Machine-learning estimates, not calculations

{"formula": "θ-alumina", "case": "diffusion of interstitial I, +1 charge state", "xc": "ML-predicted r2SCAN", "migration barrier [eV]": 0.27}
{"formula": "4H-silicon carbide", "case": "C-vacancy-assisted migration of C-site N, neutral", "xc": "surrogate HSE06", "migration barrier [eV]": 3.81}
{"formula": "monoclinic zirconia", "sg": "P2_1/c, monoclinic", "case": "Ga(O)-C(i)", "xc": "ML-HSE06", "binding energy (positive if they attract) (Ga_O(0) + C_i(0) → Ga_O–C_i(0)) [eV]": 2.1}
{"formula": "HfO2", "sg": "Pca21", "case": "I on O's site next to a vacancy of O", "xc": "surrogate HSE06", "remark": "shallow levels aren't counted", "transition level above valence band (+2/+1) [eV]": 3.92}
{"formula": "wurtzite AlN", "sg": "P63mc", "case": "As on N's site next to Ta on Al's site", "xc": "surrogate HSE06", "remark": "shallow levels aren't counted", "transition level above valence band (-1/-2) [eV]": 5.43}